# Values estimated by a neural network for possibly hypothetical materials

ML-r²SCAN run on Pd₂Ir₂Y₃Si₄ (space group Immm) finished: ρλ along the most favorable axis = 15.4 ×10⁻¹⁶ Ω m²
ML-r²SCAN run on LaAgAl2Ge (space group Imm2) finished: ρλ along the most favorable axis = 26.9 ×10⁻¹⁶ Ω m²
ML-r²SCAN run on Ba₄ErSe₅ (space group C2/m) finished: ρλ along the most favorable axis = 38.6 ×10⁻¹⁶ Ω m²
ML-r²SCAN run on NiPd3Zn4 (space group I4/mmm) finished: ρλ along the most favorable axis = 7.5 ×10⁻¹⁶ Ω m²
ML-r²SCAN run on Ni₇CoAl₈Sb₈ (space group P3m1) finished: ρλ along the most favorable axis = 20.0 ×10⁻¹⁶ Ω m²
ML-r²SCAN run on Cr₆C₂N (space group P-31m) finished: ρλ along the most favorable axis = 16.2 ×10⁻¹⁶ Ω m²
ML-r²SCAN run on V₄Zn₉Ge₆Ru₃ (space group P-6m2) finished: ρλ along the most favorable axis = 22.2 ×10⁻¹⁶ Ω m²
ML-r²SCAN run on Ni₂Zn₃ (space group R-3) finished: ρλ along the most favorable axis = 11.0 ×10⁻¹⁶ Ω m²
ML-r²SCAN run on IrAg₇In₃₅Ca₅Sr₁₆ (space group Ima2) finished: ρλ along the most favorable axis = 27.8 ×10⁻¹⁶ Ω m²
ML-r²SCAN+rVV10 run on V₂FeTe₆ (space group C2/m) finished: ρλ along the most favorable axis = 29.7 ×10⁻¹⁶ Ω m²
ML-r²SCAN run on Sc5Mn2C7 (space group Cmmm) finished: ρλ along the most favorable axis = 25.0 ×10⁻¹⁶ Ω m²
ML-r²SCAN run on CuLiGe (space group Pmmm) finished: ρλ along the most favorable axis = 9.6 ×10⁻¹⁶ Ω m²
ML-r²SCAN run on Ni3Rh2Fe (space group Fddd) finished: ρλ along the most favorable axis = 9.4 ×10⁻¹⁶ Ω m²
ML-r²SCAN run on NiIr₅Sc₂B₂ (space group P4/mbm) finished: ρλ along the most favorable axis = 12.2 ×10⁻¹⁶ Ω m²
ML-r²SCAN run on Al₃CoFe (space group R3m) finished: ρλ along the most favorable axis = 22.6 ×10⁻¹⁶ Ω m²
ML-r²SCAN+rVV10 run on As₄InSe₃ (space group Cmmm) finished: ρλ along the most favorable axis = 16.3 ×10⁻¹⁶ Ω m²